These calculated values have been blurred a little, so none is exact

hafnon, HfSiO4, complex of substitutional B on the Si site and P at a site normally held by Si at nearest-neighbour separation / approximate HSE06 (remark: some electrons of B_Si–P_Si(-4) may be the host's own; B_Si–P_Si(-4) may not be converged; some electrons of P_Si(-3) may be the host's own) / stabilization energy of the pair in B_Si(-1) + P_Si(-3) → B_Si–P_Si(-4): -0.57 eV